Machine-learning estimates, not calculations

low quartz (SiO$_2$), complex formed by interstitial copper and interstitial beryllium
functional: ML-estimated DFT-HSE06
binding energy (positive if they attract) (Be_i(+2) + Cu_i(+2) → Be_i–Cu_i(+4)): -2.46 eV

wurtzite ZnO, complex formed by a niobium substitutional on zinc and a silver substitutional on zinc
functional: ML-DFT-HSE06
binding energy (positive if they attract) (Ag_Zn(-1) + Nb_Zn(+2) → Ag_Zn–Nb_Zn(+1)): 1.12 eV

monoclinic Ga$_2$O$_3$, complex formed by interstitial carbon and a silicon substitutional on oxygen
functional: surrogate DFT-HSE06
binding energy (positive if they attract) (Si_O(+4) + C_i(+2) → Si_O–C_i(+6)): -1.68 eV

monoclinic HfO$_2$, complex formed by a lithium substitutional on hafnium and a carbon substitutional on oxygen
functional: ML-predicted DFT-HSE06
binding energy (positive if they attract) (C_O(+2) + Li_Hf(-3) → C_O–Li_Hf(-1)): 2.97 eV

baddeleyite (ZrO$_2$), complex formed by an arsenic substitutional on zirconium and an aluminum substitutional on zirconium
functional: estimated DFT-HSE06
binding energy (positive if they attract) (Al_Zr(-1) + As_Zr(+1) → Al_Zr–As_Zr(0)): 0.55 eV

θ-Al$_2$O$_3$, complex formed by a silicon substitutional on aluminum and a bromine substitutional on oxygen
functional: estimated DFT-HSE06
binding energy (positive if they attract) (Br_O(+1) + Si_Al(-1) → Br_O–Si_Al(0)): 1.77 eV

Cu$_2$O [No. 224], complex formed by interstitial carbon and a beryllium substitutional on copper
functional: estimated DFT-HSE06
binding energy (positive if they attract) (between neutral defects): 1.98 eV

wurtzite GaN [No. 186], complex formed by a vacant nitrogen site and a fluorine substitutional on nitrogen
functional: ML-DFT-HSE06
binding energy (positive if they attract) (Fermi level at the valence band's top): -1.54 eV

ceria (CeO2) [Fm-3m], Cu on Ce's site next to Mo on Ce's site
functional: surrogate DFT-HSE06
binding energy (positive if they attract) (Cu_Ce(+1) + Mo_Ce(+2) → Cu_Ce–Mo_Ce(+3)): 0.38 eV

rutile SnO2 [P42/mnm], Be on Sn's site next to interstitial H
functional: surrogate DFT-HSE06
binding energy (positive if they attract) (Be_Sn(-2) + H_i(+1) → Be_Sn–H_i(-1)): 1.72 eV

sinoite (Si$_2$N$_2$O), complex formed by interstitial iron and interstitial chromium
functional: ML-estimated DFT-HSE06
binding energy (positive if they attract) (Fermi level at the conduction band's bottom): 0.39 eV

rutile GeO2 [P42/mnm], Sr on Ge's site next to interstitial Cl
functional: ML-predicted DFT-HSE06
binding energy (positive if they attract) (Sr_Ge(+1) + Cl_i(+1) → Sr_Ge–Cl_i(+2)): 0.98 eV

tungstenite (WS$_2$) [No. 194], complex formed by a vacant tungsten site and a silicon substitutional on sulfur
functional: ML-predicted DFT-HSE06
binding energy (positive if they attract) (Si_S(0) + v_W(0) → Si_S–v_W(0)): 2.52 eV

bixbyite In$_2$O$_3$, complex formed by an yttrium substitutional on indium and a boron substitutional on indium
functional: estimated DFT-HSE06
binding energy (positive if they attract) (Fermi level at mid-gap): 0.25 eV

2H-MoS2 [P63/mmc], C on S's site next to Na on Mo's site
functional: surrogate DFT-HSE06
binding energy (positive if they attract) (between neutral defects): 1.91 eV

A-type La$_2$O$_3$, complex formed by a titanium substitutional on lanthanum and a tin substitutional on lanthanum
functional: estimated DFT-HSE06
binding energy (positive if they attract) (Sn_La(+1) + Ti_La(+1) → Sn_La–Ti_La(+2)): 0.29 eV

CuAu-I ordered In$_{0.5}$Ga$_{0.5}$As [No. 115], complex formed by the indium self-interstitial and a phosphorus substitutional on gallium, ordered alloy structure
functional: ML-estimated DFT-HSE06
binding energy (positive if they attract) (P_Ga(0) + In_i(+1) → P_Ga–In_i(+1)): 1.04 eV

C [Fd-3m], Ge on C's site next to interstitial F
functional: surrogate DFT-HSE06
binding energy (positive if they attract) (between neutral defects): 0.41 eV

4H-SiC, complex formed by a tin substitutional on carbon and a scandium substitutional on silicon
functional: ML-DFT-HSE06
binding energy (positive if they attract) (Fermi level at the conduction band's bottom): 0.02 eV

zinc-blende GaAs [No. 216], complex formed by interstitial sodium and a silver substitutional on gallium
functional: ML-predicted DFT-HSE06
binding energy (positive if they attract) (Ag_Ga(-2) + Na_i(+1) → Ag_Ga–Na_i(-1)): 0.83 eV

ordered Hf$_{0.5}$Zr$_{0.5}$O$_2$ [No. 7], complex formed by interstitial cobalt and an aluminum substitutional on hafnium, ordered alloy structure
functional: estimated DFT-HSE06
binding energy (positive if they attract) (Al_Hf(-1) + Co_i(+3) → Al_Hf–Co_i(+2)): 1.58 eV

InGaZnO$_4$ [No. 10], complex formed by a beryllium substitutional on indium and an aluminum substitutional on zinc, ordered alloy structure
functional: surrogate DFT-HSE06
binding energy (positive if they attract) (Al_Zn(+1) + Be_In(0) → Al_Zn–Be_In(+1)): 0.09 eV

hexagonal BN, complex formed by interstitial vanadium and a lanthanum substitutional on boron
functional: estimated DFT-HSE06
binding energy (positive if they attract) (Fermi level at the valence band's top): -0.29 eV

cubic Y2O3 [Ia-3], Ba on Y's site next to La on Y's site
functional: estimated DFT-HSE06
binding energy (positive if they attract) (Fermi level at mid-gap): 0.04 eV

beta-Si$_3$N$_4$ [No. 176], complex formed by interstitial potassium and a sodium substitutional on silicon
functional: ML-estimated DFT-HSE06
binding energy (positive if they attract) (between neutral defects): 6 eV

alpha-SnO [P4/nmm], Mg on Sn's site next to Zn on Sn's site
functional: ML-estimated DFT-HSE06
binding energy (positive if they attract) (Mg_Sn(0) + Zn_Sn(0) → Mg_Sn–Zn_Sn(0)): 0.22 eV

zinc-blende GaSb, complex formed by a gallium-on-antimony antisite and a barium substitutional on gallium
functional: ML-predicted DFT-HSE06
binding energy (positive if they attract) (Ba_Ga(-1) + Ga_Sb(-2) → Ba_Ga–Ga_Sb(-3)): -0.29 eV

diamond cubic Si, complex formed by interstitial vanadium and interstitial sodium
functional: surrogate DFT-HSE06
binding energy (positive if they attract) (Na_i(+1) + vanadium_i(0) → Na_i–vanadium_i(+1)): 0.34 eV

wurtzite AlN [P63mc], C on Al's site next to P on Al's site
functional: estimated DFT-HSE06
binding energy (positive if they attract) (C_Al(-1) + P_Al(-2) → C_Al–P_Al(-3)): 2.17 eV

diamond-cubic Ge [No. 227], complex formed by interstitial beryllium and indium at a substitutional site
functional: ML-DFT-HSE06
binding energy (positive if they attract) (between neutral defects): 0.88 eV

HfSiO$_4$ [No. 141], complex formed by a germanium substitutional on hafnium and a germanium substitutional on hafnium
functional: ML-predicted DFT-HSE06
binding energy (positive if they attract) (Ge_Hf(-2) + Ge_Hf(0) → Ge_Hf–Ge_Hf(-2)): 0.33 eV

ZB InP, complex formed by a tantalum substitutional on indium and a boron substitutional on indium
functional: ML-DFT-HSE06
binding energy (positive if they attract) (B_In(0) + Ta_In(+2) → B_In–Ta_In(+2)): 0.01 eV